Neural-network predictions (not first-principles results).

Within ML-r2SCAN+rVV10, amorphous silicon lanthanum aluminum oxide (La/(Si+La+Al) = 0.29, Al/(Si+La+Al) = 0.28) (remark: a learned potential made the glass) is found to have a density ρ of 3.90 g/cm³.
Within ML-r²SCAN, a-HfO2 with a ZrTa metal gate, interfacial oxygen 7 nm⁻² (remark: a learned potential made the glass; this method failed a lab check) is found to have an EWF of 3.52 eV.
Within ML-r²SCAN, Li2PrBO4 (I-42m) is found to have a formation energy from the elements of -2.84 eV atom⁻¹.
Within ML-r2SCAN+rVV10 with HSE06 band edges, Cu3PSe4 (110) grown on cubic SrZrO3 (100), fit 3 is found to have a VBM of Cu3PSe4 relative to SrZrO3 of 1.50 eV.
Within ML-r2SCAN+rVV10, amorphous Si64Cr24Al12 oxynitride with 7% N (remark: a learned potential made the glass) is found to have a density ρ of 2.75 g/cm³.
The (Al_In + In_Al) defect complex in yttrium indium aluminum oxide Y3In2Al3O12 (Ia-3d) (charge: 0) was studied in ML-r²SCAN, where its close anti-site pair energy equals 0.89 eV.
Within ML-HSE, SrHgSe4O4F20 (R-3m) is found to have a predicted band gap of 5.15 eV.
Within ML-r²SCAN, CuNb2BSe2 (P3m1) is found to have a shear modulus of 70 GPa.
Within ML-r2SCAN with HSE06's shift, amorphous silicon magnesium germanium oxide (Mg/(Si+Mg+Ge) = 0.18, Ge/(Si+Mg+Ge) = 0.12) (remark: a learned potential made the glass; this method failed a lab check) is found to have a predicted Tauc gap of 5.68 eV.
amorphous aluminum silicon zirconium oxide (Si/(Al+Si+Zr) = 0.28, Zr/(Al+Si+Zr) = 0.2) was studied in ML-r2SCAN+rVV10 (remark: a learned potential made the glass), where its elastic modulus (E) equals 116 GPa.
The V_B^{×} defect in Mn3Nb3B3Mo5C2 (Cm) (B-rich) was studied in ML-r²SCAN, where its E_form equals 2.36 eV.
a TaAs (103)/cubic CdSe (110) stack was studied in ML-r2SCAN+rVV10 with HSE06 band edges (remark: this method failed a lab check), where its Schottky barrier height for electrons equals -0.04 eV.
RaY2O4 (Pnma) was studied in ML-r²SCAN, where its formation energy from the elements equals -3.52 eV atom⁻¹.
The (012) surface plane of tantalum vanadium nitride Ta2VN5 (P2_1/m) (from the bulk band edges) was studied in ML-r²SCAN, where its ionization energy equals 6.13 eV.
the samarium zirconium nitride SmZr2N3 (P-3m1) was studied in ML-r²SCAN, where its formation energy from the elements equals -1.90 eV atom⁻¹.
Within ML-r2SCAN with hybrid band edges, the SiGe/a-ErPrO3 interface (remark: a learned potential made the glass; this method failed a lab check; 4f levels left out) is found to have a conduction-edge offset (ErPrO3 minus SiGe) of 2.03 eV.
Within ML-PBE0, NaLa6TeAsSeO14 (P-31c) is found to have a formation energy from the elements of -2.63 eV atom⁻¹.
Within ML-r²SCAN, the (100) surface plane of Li-Ag compound LiAg3 (I4/mmm) is found to have a surface energy of 0.92 J/m2.
Within ML-r²SCAN, TlSeO4 (R-3) is found to have a bulk modulus B of 31.7 GPa.
Within ML-r2SCAN+rVV10 with HSE06 band edges, Fm-3m HgF2(100) on P4/nmm LiOH(001) is found to have a VBM of HgF2 relative to LiOH of -0.92 eV.
The (101) surface plane of europium dysprosium sulfide EuDy2S4 (Pnma) was studied in ML-r²SCAN, where its surface energy equals 0.78 J/m2.
The (11-21) surface of La5Si3N (P63/mcm) was studied in ML-r²SCAN, where its surface energy equals 0.89 J/m2.
The F_S defect in platinum disulfide (P-3m1) was studied in ML-DD-RSH-CAM (remark: further charges may be stable), where its (+1/0) level relative to the valence band maximum equals 0.54 eV.
amorphous Ge-Te-Si (34 at.% Te and 27 at.% Si, balance Ge) was studied in ML-r2SCAN+rVV10 (remark: a learned potential made the glass), where its formation energy relative to the pure elements equals 0.12 eV atom⁻¹.
Within ML-r2SCAN+rVV10, the (011) surface plane of LaCl2Br (Cmcm) is found to have a surface energy of 0.23 J/m2.
Within ML-HSE06 + SOC, MgS0.625Se0.375/GaSb on InAs0.6875P0.3125(001) (remark: this method failed a lab check) is found to have a CBM of GaSb relative to MgS0.625Se0.375 of -0.24 eV.
NiBr2 (0001) grown on AlN (10-10) was studied in ML-r2SCAN+rVV10 with HSE06 band edges, where its VBM of NiBr2 relative to AlN equals -0.50 eV.
An isolated Ag impurity in body-centered cubic niobium was studied in ML-r²SCAN, where its impurity solution energy relative to its pure element equals 0.70 eV.
Within ML-r2SCAN+rVV10 with HSE06 band edges, SrHCl (001) grown on AlAs (110) is found to have a VBM of SrHCl relative to AlAs of -1.62 eV.
an Ag (100) contact to α-In2Se3 monolayer (octahedral In down) was studied in ML-r2SCAN+rVV10, where its unrelaxed separation energy per unit area equals 0.91 J/m2.
amorphous Te-Ge-Se (29 at.% Ge and 6 at.% Se, balance Te) was studied in ML-r2SCAN with HSE06's shift (remark: a learned potential made the glass; this method failed a lab check), where its predicted Tauc gap equals 0.58 eV.
The (310) surface plane of hafnium cobalt phosphide Hf3Co36P22 (I4/m) was studied in ML-r²SCAN, where its work function Φ equals 4.57 eV.